Crystal & Space group & Functional & Remark & Result \\
\hline
Sc2MoO6 & No. 121 & ML-DFT (r2SCAN) & - & valence-band hole effective mass 2.75 mₑ \\
TiC(100)/1L WSi2N4 contact & - & ML-r²SCAN+rVV10 with HSE06 band edges & this method failed a lab check & electron injection barrier 1.39 eV \\